Rough figures, taken from calculations and perturbed at random.

Density functional theory with approximate r2SCAN (Ansatz, relaxing) puts the segregation energy per defect for a (10$\bar{1}$1) GB in Ru with C occupying interstitial site 1 and S substituting for Ru at the expanded site at -0.84 eV.
For reference, the approximate HSE06 E$_b$ for Fermi level at the host's own trapped hole's level (positive = bound) for the vacancy–Ti complex (V$_{\mathrm{In}}$–Ti$_{\mathrm{In}}$) in c-In$_2$O$_3$ (remark: the host may rearrange around Ti_In–v_In(+2); v_In(+2) can rearrange into a lower defect; the host may rearrange around v_In(+2)) is 0.11 eV.
Approximate HSE06 | the vacancy–Al complex (V$_{\mathrm{O}}$–Al$_{\mathrm{Si}}$) in sinoite (Si$_2$N$_2$O) | metastable (+1/0) thermodynamic transition level below the conduction band edge | about 4.89 eV
Approximate r2SCAN predicts the energy at the top of the highest solute-atom jump for Pt migration by the vacancy mechanism in ZrN (Fm-3m, rock-salt, on Zr's site, paired with a vacancy of Zr) to be about 3.35 eV.
